compound	space group	system	theory	remark	result
Mg5InAs	P4/mmm, tetragonal	-	ML-r²SCAN+rVV10	-	bulk modulus 48 GPa
Zn10Ga3Fe5Au12	P3m1, trigonal	-	ML-r2SCAN	-	shear modulus 26 GPa
CeMoN2	R-3m, rhombohedral	-	ML-r2SCAN	-	predicted band gap 0.0 eV
TiMoGe4	F222	-	ML-PBEsol	-	resistivity at 300 K 30 μΩ cm
Ag2Zn2S3 (10-2)	P21/c, monoclinic	-	ML-r2SCAN	-	ionization potential 5.6 eV
NaMgRhH6	P-31c, trigonal	P incorporated on the Na sublattice, at the allowed chemical potentials that minimize its formation energy	ML-r²SCAN with HSE06 band edges	further charges may be stable	formation energy with Fermi level in mid gap 2.5 eV
Hf2Se5 bilayer (space group No. 15)	-	-	ML-r²SCAN+rVV10	this method failed a lab check	work of separation 0.33 J/m²
Ba2Al2Zn2PdAu	P-62m, hexagonal	-	ML-r2SCAN	-	shear modulus 18 GPa